README: all listed values are machine-learned estimates of what the stated method would give and should not be cited as calculations or measurements. Some random noise has been added.

System: the interface between Pd(111) and TiN(001) (rock salt type) containing a sheet density of 4.5e14 C atoms per cm² (remark: not checked against measurements); functional: ML-estimated r2SCAN; work of separation after relaxation: 1.2 J/m².
Result for a vacancy of Al next to interstitial Ag in rhombohedral LaAlO3 (R-3c), ML-estimated HSE06 level, association energy (neutral pair from neutral constituents, positive means attraction): 7.7 eV.
Property: binding energy (positive if they attract) (between neutral defects); system: interstitial Mo next to interstitial Zr in cubic Y2O3 (Ia-3); ML-estimated HSE06 value: 0.9 eV.
Within the ML-estimated r2SCAN+rVV10 approximation, the relaxed separation work for NiAl(110) in contact with TiC(110) (rock salt type) across an interface containing 11.4 Al atoms per square nanometre (remark: this method has passed no lab check, and failed one on pairs that react) takes the value about 2.35 J/m².
This section concerns ReO3(110) (rhenium trioxide type) covered first with 12.6 atoms of Si per square nanometre and then with Au(111) (remark: not checked against measurements), whose impurity-modified work of separation in ML-estimated r2SCAN is about 1.0 J/m².
The ML-estimated r2SCAN relaxed film-substrate work of separation for the Sn(100)-on-TiN(001) (rock salt type) interface carrying 1.3e15 atoms/cm² of B (remark: not checked against measurements) is 1.2 J/m².
Going by ML-estimated r2SCAN, the segregation energy (energy change on moving the dopant from inside the semiconductor to its most stable interface site) for an interstitial Cu atom at the junction of Pd2Si and Ge(111) (remark: an idealized interface) should be -1.9 eV.
Method: ML-estimated HSE06; property: E_b (> 0 is attractive) for neutral pair from neutral constituents; structure: Sb on N's site next to W on B's site in BN (F-43m); value: 0.4 eV.
If ML-estimated HSE06 is used for Na_Ge–Li_i in zinc-blende Si0.5Ge0.5 (an ordered alloy), the resulting binding energy of the complex (neutral pair from neutral constituents, isolated defects minus complex) is about 2.14 eV.
For an interface holding an amount of F equivalent to 0.21 ML between NiAl(110) and Y-terminated YB2(11-21) (aluminium diboride type) (remark: not checked against measurements), the ML-estimated r2SCAN work of separation (relaxed, with the impurity staying on whichever surface gives the lower energy) is 1.1 J/m².
Entry for an interstitial Zr atom added to a cluster of two Sb substituted next to a vacancy in diamond cubic Si (Fd-3m): ML-estimated HSE06 interstitial trapping energy (energy before capture minus energy after, neutral charge states throughout) = 2.0 eV.
Applied to the Cr(110)/LaOBr(001) (matlockite type) interface with H at 0.25 monolayer coverage (remark: this method failed a lab check: a work of adhesion's change between two substrates), ML-estimated r2SCAN+rVV10 gives the relaxed interfacial work of separation as 0.7 J/m².
For the binding energy (positive if they attract) (between neutral defects) for the Pd_Si–B_Si complex in sinoite (Si2N2O), the ML-estimated HSE06 value is 1.74 eV.
For the association energy for neutral defects (isolated defects minus complex) of a substitutional Co dopant complexed with a substitutional W dopant ($\mathrm{Co_{Ge}}$–$\mathrm{W_{Ge}}$) in diamond-cubic Ge, ML-estimated HSE06 yields 1.2 eV.
If ML-estimated r2SCAN is used for an interface holding P at a dose of 1.1e15 cm^-2 between Cr(110) and TaN-terminated TaN(11-21) (ε-TaN structure) (remark: not checked against measurements), the resulting relaxed separation energy per unit area is 1.80 J/m².
ML-estimated r2SCAN predicts the interfacial segregation energy (energy at the preferred interface site, taking the semiconductor interior as zero) for the B_i defect at an interface site in the Mg2La/Si(111) stack (remark: an idealized interface) to be about -3.87 eV.
In the case of one Ta atom in an interstitial position placed at the Pt2Si-on-SiGe(110) interface (remark: an idealized interface), the dopant segregation energy (best interface site relative to the semiconductor interior, negative if the interface is preferred) from ML-estimated r2SCAN is -2.58 eV.
Method: ML-estimated r2SCAN+rVV10; property: relaxed work of separation (cost per unit area of detaching the film, with the impurity on the more favourable face); structure: Pt(001) on TiSi2(001) (C54 structure) with 11.1 Zr atoms per square nanometre trapped beneath the film (remark: this method has passed no lab check, and failed one on pairs that react); value: 4.3 J/m².
